Calculated results with some random noise added

The nearest-neighbour pair of substitutional C on the O site and C substituting for O in HfO2 [Pca21] was studied in approximate HSE06 (remark: a level of C_O–C_O may be missing), where its ε(+2/+1) − E_V equals 3.29 eV.

The C-on-Al substitution next to Ca substituting for Al in α-Al2O3 was studied in approximate HSE06 (remark: the host may rearrange around C_Al(-2)), where its pair binding energy (C_Al(-2) + Ca_Al(-1) → C_Al–Ca_Al(-3)) equals 0.29 eV.

Within approximate HSE06, substitutional C on the Si sublattice paired with a N_i interstitial in 4H-SiC [P63mc] (remark: C_Si–N_i(0) can rearrange into a lower defect; C_Si–N_i(-1) can rearrange into a lower defect; C_Si–N_i can rearrange into a lower defect) is found to have a ε(0/-1) referenced to the valence band edge of 1.72 eV.